According to ML-r2SCAN, intermetallic YLi5 (Cm, No. 8) has an E_f of 0.02 eV atom⁻¹.

At the ML-r2SCAN level, Au16Mn7Sb8SiSn16 (Imm2, No. 44) shows an E_f of -0.14 eV atom⁻¹.

At the ML-r2SCAN level, B7Cu7P8Y14 (Cmcm, No. 63) shows an E_f of -1.03 eV atom⁻¹.

According to ML-r2SCAN+rVV10, Rb3AgSe4 (rubidium silver selenide) (I-43m, No. 217) has an E_f of -0.82 eV atom⁻¹.

According to ML-r2SCAN, Ce9Ir24Pd19Sr3Tl5 (I4/mmm, No. 139) has an E_f of -0.54 eV atom⁻¹.

According to ML-r2SCAN, intermetallic V2Co3Pd6Pt (P4/mmm, No. 123) has an E_f of -0.14 eV atom⁻¹.

At the ML-r2SCAN level, intermetallic Li3Gd3Ag (Imm2, No. 44) shows an E_f of -0.02 eV atom⁻¹.

According to ML-r2SCAN, MnGa3F11 (manganese gallium fluoride) (Pm-3m, No. 221) has an E_f of -2.88 eV atom⁻¹.

According to ML-r2SCAN, intermetallic Er5Al45Co6Ni9 (R32, No. 155) has an E_f of -0.51 eV atom⁻¹.

At the ML-r2SCAN level, intermetallic MoRh2Pt (Amm2, No. 38) shows an E_f of -0.26 eV atom⁻¹.

According to ML-r2SCAN, O8SbTaY2 (I-4m2, No. 119) has an E_f of -2.99 eV atom⁻¹.

At the ML-r2SCAN level, intermetallic Nb17Zn5 (P2/m, No. 10) shows an E_f of -0.01 eV atom⁻¹.

At the ML-HSE06 level, AsAu3La3Sb3 (R3c, No. 161) shows an E_f of -1.11 eV atom⁻¹.

At the ML-r2SCAN level, BaTiN2 (barium titanium nitride) (R3, No. 146) shows an E_f of -1.48 eV atom⁻¹.

According to ML-r2SCAN, Cu6PtO8 (Pmmm) has an E_f of -0.68 eV atom⁻¹.

According to ML-HSE06, BaBiFeMnO6 (Pc, No. 7) has an E_f of -1.84 eV atom⁻¹.

According to ML-r2SCAN+rVV10, Cl2Ge (C2/c, No. 15) has an E_f of -0.92 eV atom⁻¹.

At the ML-r2SCAN+rVV10 level, MnTe2 (manganese telluride) (Pa-3, No. 205) shows an E_f of -0.38 eV atom⁻¹.

At the ML-r2SCAN level, intermetallic NbRhCuGa (F-43m, No. 216) shows an E_f of -0.37 eV atom⁻¹.

According to ML-r2SCAN, Ca4PdGe8 (calcium palladium germanide) (Pmm2, No. 25) has an E_f of -0.46 eV atom⁻¹.

According to ML-r2SCAN, Sn2PbPuO6 (tin lead plutonium oxide) (Fm-3m, No. 225) has an E_f of -1.94 eV atom⁻¹.

At the ML-r2SCAN+rVV10 level, BaPbCl2F2 (P4/nmm) shows an E_f of -2.94 eV atom⁻¹.

At the ML-r2SCAN level, Sc3Pd2H9 (scandium palladium hydride) (Immm, No. 71) shows an E_f of -0.53 eV atom⁻¹.

At the ML-r2SCAN level, intermetallic LaMn2Au (I4/mmm, No. 139) shows an E_f of -0.32 eV atom⁻¹.